ML estimates

The point defect La$_{Ca}$ in Ca$_{3}$SeS$_{2}$ in P$\bar{3}$m1 (in the growth limit that most favours this defect) was studied in ML-r2SCAN with HSE06 band edges (remark: further charges may be stable), where its formation energy (E$_{F}$ = E$_{g}$/2) equals -0.7 eV. two-layer Nb$_{3}$TeCl$_{7}$ was studied in ML-r2SCAN+rVV10 (remark: this method failed a lab check), where its separation energy per unit area equals 0.24 J m-2. NbRaO$_{2}$N in P3$_{1}$ was studied in ML-r2SCANh, where its electronic contribution to the dielectric constant equals 5.6. cubic magnesium oxide (100) with a cubic NdCd(110) overlayer, fit 2 was studied in ML-r2SCAN+rVV10 with HSE06 band edges (remark: this method failed a lab check; 4f levels left out), where its barrier height Φ$_{Bn}$ equals 2.4 eV. the mercury gallium telluride HgGaTe$_{2}$ in R$\bar{3}$m was studied in ML-r²SCAN, where its bare plasma frequency ω$_{pl}$ equals 5.5 eV. Within ML-r2SCAN+U, with HSE06's ε∞, Gd7Ti8O26 in P1 is found to have an ε$_{s}$ of 34. Within ML-r²SCAN, a (310) slab of chromium vanadium phosphide Cr$_{2}$V$_{3}$P$_{3}$ in I4cm is found to have a surface energy σ of 1.9 J m-2. Within ML-r2SCAN+rVV10 with HSE06 band edges, Cmcm CsCuO(110) on R-3c Fe2O3(0001) is found to have a VBO (film − the substrate) of 1.4 eV. V2BeSi3 in C2221 was studied in ML-r²SCAN, where its heat of formation equals -0.4 eV atom⁻¹. Within ML-r2SCAN with hybrid band edges, amorphous AlGaO3 on Ge (remark: a learned potential made the glass; this method failed a lab check) is found to have a CBO (insulator − the semiconductor) of 1.3 eV. the calcium yttrium bismuth telluride CaY$_{4}$Bi$_{4}$Te in I4/mmm was studied in ML-r²SCAN, where its bare plasma frequency ω$_{pl}$ equals 1.9 eV. Within ML-r2SCAN+rVV10 with HSE06 band edges, orthorhombic scandium(III) telluride (001) with a cubic hafnium carbide (100) overlayer (remark: this method failed a lab check) is found to have a barrier height Φ$_{Bn}$ of 0.3 eV.